Surrogate-model predictions

crystal & space group & system & method & migration barrier [eV] \\
\hline
tetragonal O$_2$Zr & - & vacancy-assisted diffusion of substitutional nitrogen on oxygen sites, q = -1 & ML-r²SCAN & 2.32 \\
LiTaO3 & R3c & As migration by the vacancy mechanism, rhombohedral, on O's site, paired with a vacancy of O, charge +1 & ML-predicted HSE06 & 2.47 \\
rutile O$_2$Sn & - & potassium interstitial migration, q = +1 & surrogate r²SCAN & 0.43 \\
β-Ga$_2$O$_3$ & - & cobalt interstitial migration, q = 0 & ML-predicted HSE06 & 0.08 \\
Sc2O3 & Ia-3 & F migration by the vacancy mechanism, bixbyite, on O's site, paired with a vacancy of O, charge +1 & estimated r²SCAN & 2.16 \\
WC-type NTa & - & vacancy-assisted diffusion of substitutional gallium on nitrogen sites & surrogate r²SCAN & 5.12 \\
cuprite Cu$_2$O & - & cobalt interstitial migration, q = +1 & ML-estimated r²SCAN & 0.64 \\
wurtzite AlN & - & vacancy-assisted diffusion of substitutional chlorine on nitrogen sites, q = +3 & ML-HSE06 & 4.51 \\